# Predictions of a model fitted to DFT for materials that may not exist (not calculations)

* Mn4Ta3Ti (P4/mmm, no. 123): ML-DFT-r2SCAN predicted band gap 0.00 eV
* K0.5Na0.5TaO3/PbZrO3 on CaZrO3(001): an ML model of a dielectric-dependent hybrid with spin–orbit coupling (remark: this method failed a lab check) valence band step from PbZrO3 to K0.5Na0.5TaO3 -0.96 eV